cubic Be2C (beryllium carbide) (Fm-3m), Hf substituting for Be | ML-hybrid DFT (HSE06) (remark: further charges may be stable) | (−/0) charge transition level above the VBM: 2.21 eV
In(NO3)3 (Cc), Cr on In's site | ML-r2SCAN with HSE06 band edges (remark: further charges may be stable) | (−/0) charge transition level above the VBM: 4.40 eV
TiO2 (C2/m), Zn on Ti's site | ML-r2SCAN with HSE06 band edges (remark: further charges may be stable) | (−/0) charge transition level above the VBM: 1.27 eV
triclinic GaIn3N4 (P-1), N vacancy | ML-r2SCAN with HSE06 band edges (remark: further charges may be stable) | (−/0) charge transition level above the VBM: 1.52 eV